These calculated values have been blurred a little, so none is exact

[approximate HSE06] tetragonal germanium oxide, As-for-Ge substitution next to an As-for-Ge substitution: (+2/0) charge transition level above the VBM = 3.78 eV
[approximate HSE06] β-gallia, Ga vacancy defect next to a Be-for-Ga substitution (remark: Be_Ga–v_Ga(0) can rearrange into a lower defect; Be_Ga–v_Ga can rearrange into a lower defect): (0/-2) charge transition level above the VBM = 1.74 eV
[approximate HSE06] diamond cubic Si (space group Fd-3m), Al on Si's site next to Al on Si's site: (-1/-2) charge transition level above the VBM = 1.58 eV
[approximate HSE06] 4H-silicon carbide (space group No. 186), Si vacancy defect next to a P-for-Si substitution (remark: P_Si–v_Si can rearrange into a lower defect): (0/-1) charge transition level above the VBM = 1.4 eV
[approximate HSE06] theta-aluminium oxide, Si-for-Al substitution next to a Mg-for-Al substitution: (+1/0) charge transition level above the VBM = 0.09 eV
[approximate HSE06] C (space group Fd-3m), P on C's site next to interstitial C (remark: P_C–C_i(+1) is lower with its parts further apart; the host may rearrange around P_C–C_i(-1)): (+1/-1) charge transition level above the VBM = 1.73 eV
[approximate HSE06] m-zirconium oxide, Ta-for-Zr substitution next to a Si-for-Zr substitution: (+1/-1) charge transition level above the VBM = 4.51 eV
[approximate HSE06] ferroelectric orthorhombic hafnium dioxide, Sr-for-Hf substitution next to a N-for-O substitution: (-2/-3) charge transition level above the VBM = 2.67 eV